Within ML-r2SCAN+rVV10, orthorhombic SrHfO₃(010) on cubic CoSi₂(111) (remark: this method failed a lab check) is found to have a work of separation of 1.7 J m-2.

Within ML-r2SCAN+rVV10, orthorhombic SrHfO₃(001) on monoclinic TaTe₂(201̄) (remark: this method failed a lab check) is found to have a work of separation of 0.4 J m-2.